These calculated values have been blurred a little, so none is exact

wurtzite GaN (P6_3mc), C–O defect pair (C_Ga–O_N) by approximate HSE06 → association energy for neutral defects (positive = bound) 0.9 eV
bixbyite In2O3, N–H defect pair (N_O–H_i) by approximate HSE06 → association energy for E_F at the CBM (positive = bound) 1.2 eV
monoclinic Ga2O3, Be–N defect pair (Be_Ga–N_O) by approximate HSE06 → association energy for (Be_Ga–N_O)^{2-} from Be_Ga^{-} + N_O^{-} (positive = bound) -1.08 eV
cubic Y2O3 (Ia-3), Al–vacancy defect pair (Al_Y–V_Y) by approximate HSE06 (remark: the host may rearrange around Al_Y–v_Y(0)) → association energy for (Al_Y–V_Y)^{0} from Al_Y^{0} + V_Y^{0} (positive = bound) 1.15 eV
sinoite (Si2N2O), Al–vacancy defect pair (Al_Si–V_O) by approximate HSE06 → association energy for neutral defects (positive = bound) 1.6 eV
A-La2O3, Si–vacancy defect pair (Si_La–V_La) by approximate HSE06 (remark: Si_La–v_La can rearrange into a lower defect) → association energy for (Si_La–V_La)^{2-} from Si_La^{+} + V_La^{3-} (positive = bound) 0.67 eV
alpha-Al2O3, La–vacancy defect pair (La_Al–V_Al) by approximate HSE06 (remark: La_Al–v_Al can rearrange into a lower defect; v_Al can rearrange into a lower defect) → association energy for (La_Al–V_Al)^{-} from La_Al^{0} + V_Al^{-} (positive = bound) 2.06 eV
zinc-blende ZnTe, Al–N defect pair (Al_Zn–N_Te) by approximate HSE06 → association energy for (Al_Zn–N_Te)^{0} from Al_Zn^{+} + N_Te^{-} (positive = bound) 0.77 eV
diamond cubic Si (Fd-3m), C on Si's site next to interstitial F by approximate HSE06 → association energy for neutral defects (positive = bound) 0.73 eV
HfO2 (Pca2_1), Zr–vacancy defect pair (Zr_Hf–V_Hf) by approximate HSE06 (remark: Zr_Hf–v_Hf(0) has rearranged away from the named sites; the host may rearrange around Zr_Hf–v_Hf(0); Zr_Hf–v_Hf can rearrange into a lower defect; v_Hf(0) can rearrange into a lower defect; the host may rearrange around v_Hf(0); v_Hf can rearrange into a lower defect) → association energy for Fermi level at the host's own trapped hole's level (positive = bound) -0.38 eV
monoclinic ZrO2, Al–Ga defect pair (Al_Zr–Ga_Zr) by approximate HSE06 (remark: the host may rearrange around Al_Zr–Ga_Zr(+2); the host may rearrange around Al_Zr(+1); the host may rearrange around Ga_Zr(+1)) → association energy for (Al_Zr–Ga_Zr)^{2+} from Al_Zr^{+} + Ga_Zr^{+} (positive = bound) 1.66 eV
zinc-blende InP (F-43m), Cd on In's site next to a vacancy of In by approximate HSE06 (remark: Cd_In–v_In(0) can rearrange into a lower defect; the host may rearrange around Cd_In–v_In(0); Cd_In–v_In can rearrange into a lower defect; v_In(0) can rearrange into a lower defect; the host may rearrange around v_In(0); v_In can rearrange into a lower defect) → association energy for (Cd_In–V_In)^{0} from Cd_In^{-} + V_In^{0} + h⁺ (positive = bound) 1.93 eV
ZrHfO4 (Pc), Mg–vacancy defect pair (Mg_Hf–V_O), ordered alloy by approximate HSE06 → association energy for (Mg_Hf–V_O)^{0} from Mg_Hf^{2-} + V_O^{2+} (positive = bound) 1.25 eV
diamond-cubic Ge (Fd-3m), As–In defect pair (As_Ge–In_Ge) by approximate HSE06 → association energy for neutral defects (positive = bound) 1.84 eV
2H-MoS2 (P63/mmc), C on S's site next to N on S's site by approximate HSE06 → association energy for E_F at the VBM (positive = bound) 0.6 eV
bixbyite Sc2O3, Si–H defect pair (Si_Sc–H_i) by approximate HSE06 → association energy for (Si_Sc–H_i)^{2+} from Si_Sc^{+} + H_i^{+} (positive = bound) 0.18 eV
cubic BAs (F-43m), As–Si defect pair (As_B–Si_B) by approximate HSE06 → association energy for (As_B–Si_B)^{2+} from As_B^{+} + Si_B^{+} (positive = bound) -0.42 eV
HfSiO4 (I4_1/amd), B–B defect pair (B_Si–B_Si) by approximate HSE06 (remark: the host may rearrange around B_Si–B_Si(+1); a lower state of B_Si–B_Si(+1) may be missing) → association energy for (B_Si–B_Si)^{+} from B_Si^{0} + B_Si^{+} (positive = bound) 1.68 eV
wurtzite AlN, Be–vacancy defect pair (Be_Al–V_N) by approximate HSE06 → association energy for neutral defects (positive = bound) 4.73 eV
wurtzite ZnO (P6_3mc), Cu–vacancy defect pair (Cu_Zn–V_O) by approximate HSE06 → association energy for (Cu_Zn–V_O)^{+} from Cu_Zn^{0} + V_O^{+} (positive = bound) 1.2 eV
4H-SiC, Be–P defect pair (Be_Si–P_Si) by approximate HSE06 → association energy for (Be_Si–P_Si)^{0} from Be_Si^{-} + P_Si^{+} (positive = bound) 0.25 eV
rutile GeO2, F–vacancy defect pair (F_O–V_O) by approximate HSE06 → association energy for neutral defects (positive = bound) 1.2 eV
2H-WSe2, Cl–vacancy defect pair (Cl_Se–V_W) by approximate HSE06 → association energy for neutral defects (positive = bound) 2.26 eV
MgO (Fm-3m), F on O's site next to N on O's site by approximate HSE06 → association energy for (F_O–N_O)^{2+} from F_O^{+} + N_O^{+} (positive = bound) -0.03 eV